Estimates, from a fitted model

Columns: ML-estimated band gap [electronvolts]; ML-estimated Youngs modulus [GPa]; ML-estimated highest phonon frequency [cm-1]; ML-estimated Debye temperature θ_D [kelvin]; ML-estimated modulus of compression [gigapascals]
Cu₂VO₃(AsO₄): 2.49 90 1037 370 62
ordered NiS₀.₅Se₀.₅ [P6₃mc, no. 186]: 0.18 110 339 310 101
KAg₃S₂: 1.29 37 251 190 40.9
YbNdS₃: 1.79 90 317 270 82
BaNiSeF: 1.38 73 285 250 63
Li₂SnTe₀.₉₄Se₀.₀₆O₆: 3.99 170 800 520 111
Ga1.49Ag0.51O2.01: 2.69 160 713 420 161
Ge₀.₃₉Sn₀.₆₁S₂: 2.80 34 404 220 20.4
Li₁.₉₁Fe₃.₀₉TeO₆: 2.01 90 738 400 80
SrH₃I₅: 4.53 15 1366 120 12.3
CaPr₂S₄: 2.57 90 330 290 70
Sr3Mo3IO8: 1.01 140 725 370 112
CsZnAsS4: 2.75 26 453 190 18.2
CaFeSn: 0.39 80 231 270 60
TbIn3Bi4O12: 2.99 120 650 320 114
Sn₀.₉Ca₀.₁S: 1.21 48 281 230 35.8
K₂Ag₂GeTe₄: 1.12 23 233 140 19.9
Na₇NbP₄: 1.62 41 374 310 28.9
Be₀.₄Zn₀.₆Se: 3.61 90 516 320 75
Cd2Co(AsO4)2: 3.06 90 892 350 94
Na₃CdC₂ClO₆: 4.80 50 1593 340 47.0
Ga₂CuS₃Se₀.₅: 2.23 90 374 320 70
In₂SiS: 1.33 64 375 250 57
Cs₀.₈₅K₀.₁₅DyZnS₃: 3.21 49 345 220 32.4